# Output of a DFT surrogate for known or invented materials (not calculations)

Calculations on the nickel gallium fluoride NiGaF₅ (C2) with ML-r2SCAN+U yield a formation enthalpy of -2.63 eV atom⁻¹. With ML-r2SCAN+U, we obtain for Fe₃Mn₃(AsO₄)₄ (P2₁/c) a formation enthalpy of -1.69 eV atom⁻¹. With ML-r2SCAN, we obtain for Sr5Bi5Pd3S5 (P2) a formation enthalpy of -1.26 eV atom⁻¹. With ML-r2SCAN, we obtain for La2Zn2Ag3 (Cmcm) a formation enthalpy of -0.27 eV atom⁻¹. Calculations on Se₂₄H₃₀Cl₄N₄O₂ (P-1) with ML-r2SCAN+rVV10 yield a formation enthalpy of -0.28 eV atom⁻¹. Calculations on Zr₂Ti₇Al₁₅Co₁₄Si₂ (P321) with ML-r2SCAN yield a formation enthalpy of -0.54 eV atom⁻¹. With ML-r2SCANh, we obtain for C₂CuSbS₄ (P-1) a formation enthalpy of -0.05 eV atom⁻¹. With ML-r2SCAN, we obtain for intermetallic Ca₃La₂Rh₂ (C2/m) a formation enthalpy of -0.42 eV atom⁻¹.